TlNpSe2Cl (P21/m) was studied in ML-HSE06 hybrid DFT, where its estimated bandgap energy equals 1.78 eV.
Ga20In19Se37S24 glass (at.%) was studied in ML-r2SCAN meta-GGA (remark: a learned potential made the glass), where its static k value equals 14.1.
Pbcn dimolybdenum carbide (101)/Im-3m niobium (110) was studied in ML-r²SCAN+rVV10 (remark: this method failed a lab check), where its work of interfacial separation equals 4.73 J m-2.
amorphous Ba56B33Zn11 oxide was studied in ML-r2SCAN meta-GGA (remark: a learned potential made the glass), where its static k value equals 12.8.
a-SiBZrOxNy (Si:B:Zr = 41:32:27, O:N = 65:35) was studied in ML-r²SCAN+rVV10 (remark: a learned potential made the glass), where its Young's modulus (Y) equals 103 GPa.
an amorphous SiO2/HfO2 stack with an oxide layer whose cations are 75% magnesium and 25% tellurium was studied in ML-r2SCAN meta-GGA (remark: a learned potential made the glass; this method failed a lab check; the HfO2 is largely crystalline), where its threshold voltage shift equals -0.400 V.
BaPt(BO3)2 (R-3) was studied in ML-r²SCAN+rVV10, where its compression modulus equals 119 GPa.
Ge11Si22Te67 glass (at.%) was studied in ML-r²SCAN+D3 (remark: a learned potential made the glass), where its estimated band gap excluding tail states equals 1.16 eV.
Within ML-r2SCAN meta-GGA, LaBiO3 (P2/m) (calculated at 300 K) is found to have a lattice thermal conductivity without isotope scattering of 2.72 W/mK.
H migration by the vacancy mechanism in KNH2 (P21/m) (charge: 3, path: the easiest) was studied in ML-r²SCAN on a learned potential's paths, where its migration barrier equals 0.38 eV.
Within ML-r²SCAN with HSE06 band edges, antisite Se on the S sublattice (Se_S) in Ag2MnSiSe3S (Cm) (under the most favorable growth conditions for the defect) (remark: further charges may be stable) is found to have an E_form (EF at midgap) of -0.13 eV.
Fddd SrN6 (001)/P-3m1 SrZn2P2 (0001) was studied in ML-r²SCAN+rVV10 with HSE06 band edges, where its VBO (SrN6 − SrZn2P2) equals -2.94 eV.
The lanthanum–yttrium anti-site defect pair in YLaO3 (P63cm) (charge: 0) was studied in ML-r2SCAN meta-GGA, where its energy cost of swapping two nearby atoms equals 0.10 eV.
Within an ML model of a learned potential, Al23As13Te64 glass (at.%) is found to have a ρ of 4.95 g/cm^3.
Within ML-r2SCAN meta-GGA, amorphous Ti61Co21Te18 oxide (remark: a learned potential made the glass) is found to have a static k value of 24.2.
Zr6AgBi2 (P-62m) was studied in ML-PBEsol+SOC, where its electrical resistivity at 300 K equals 67 μΩ-cm.
Within ML-r²SCAN+rVV10, a (11-20)-oriented Bi2TeS2 surface (R3m) is found to have a valence band maximum below the vacuum level of 5.25 eV.
Within ML-r²SCAN+rVV10 with HSE06 band edges, ML molybdenum ditelluride on a gold (111) electrode (remark: this method failed a lab check) is found to have a φBn of 0.62 eV.
P63/mmc MoS2(0001) on Cmcm BaPdS2(110) was studied in ML-r²SCAN+rVV10 with HSE06 band edges, where its VBO (MoS2 − BaPdS2) equals -0.55 eV.
Within ML-HSE06 hybrid DFT, TiSnS2 (R-3m) is found to have an estimated bandgap energy of 0.00 eV.
CoCdP (Pnma) was studied in ML-r2SCAN meta-GGA, where its shear modulus μ equals 46.1 GPa.
Within an ML model of a learned potential, Si0.82Ti0.12Sc0.06O1.133N0.558 glass is found to have a ρ of 2.72 g/cm^3.
C12H8NaN2O4 (P21/c) was studied in ML-r²SCAN+rVV10, where its conduction-band effective mass equals 7.6 mₑ.
largely disordered TiTl deposited on a-HfO2, with 7 O/nm² at the interface was studied in ML-r2SCAN meta-GGA (remark: a learned potential made the glass; this method failed a lab check), where its effective work function equals 3.97 eV.